Values estimated by a neural network for real and hypothetical materials (not first-principles results)

We ran ML-r2SCAN with hybrid band edges on the a-Ti₀.₈La₀.₂O₁.₉–Si interface (remark: a learned potential made the glass; this method failed a lab check) and found that its CBO (Ti₀.₈La₀.₂O₁.₉ relative to Si) is 0.4 eV.
When V_Cs migration in orthorhombic Cs₃AsS₄ (Pmn2₁, no. 31) (ion charge: 1, path: the easiest) is calculated with ML-r2SCAN on a learned potential's paths, the diffusion barrier is 0.4 eV.
When cubic barium tin phosphide Ba₄SnP₄ (P4̄3n, no. 218) (temperature: 300) is calculated with ML-r2SCAN+rVV10, the κ_L (avg., isotopically pure, 300 K, r2SCAN-BTE) is 1.8 W/m·K.
When monoclinic Cu₂ZnGeSeS₃ (Cm, no. 8) is calculated with ML-r2SCAN+rVV10, the G-modulus is 36 GPa.
We ran ML-r2SCAN+rVV10 with HSE06 band edges on Fm-3m BaF2(110) on P41212 TeO2(101) and found that its VBO (BaF₂ relative to TeO₂) is -1.9 eV.
We ran ML-DFT-r2SCAN on the (201) surface of CuFe2O2(PO4) (C2) and found that its valence band maximum below the vacuum level is 5.4 eV.
We ran ML-DFT-r2SCAN on a Mg₃Sn gate on a-ZrO₂ (remark: a learned potential made the glass) and found that its unrelaxed work of separation is 1.9 J m-2.
When V_I migration in triclinic I₄Cl (P1, no. 1) (ion charge: 1, path: the easiest) is calculated with ML-HSE06 on a learned potential's paths, the diffusion barrier is 0.4 eV.
When monoclinic Ba₂Ce₃Nb₄CrN₁₄ (C2, no. 5) is calculated with ML-DFT-r2SCAN, the estimated band gap is 1.2 eV.
When the (011) surface of Al4Se3 (Pnnm) is calculated with ML-r2SCAN+rVV10, the valence band maximum below the vacuum level is 4.7 eV.
When the NaTaO₃/KTaO₃ heterojunction, strained to LaGaO₃ (001) is calculated with an ML model of a dielectric-dependent hybrid with spin–orbit coupling (remark: this method failed a lab check), the VBO (NaTaO₃ relative to KTaO₃) is -0.1 eV.
We ran ML-HSE06 with spin–orbit coupling on GaAs0.1875Sb0.8125/In0.125Al0.75Ga0.125As0.8125Sb0.1875 on AlP0.125Sb0.875(001) (remark: this method failed a lab check) and found that its CBO (In₀.₁₂₅Al₀.₇₅Ga₀.₁₂₅As₀.₈₁₂₅Sb₀.₁₈₇₅ relative to GaAs₀.₁₈₇₅Sb₀.₈₁₂₅) is 0.2 eV.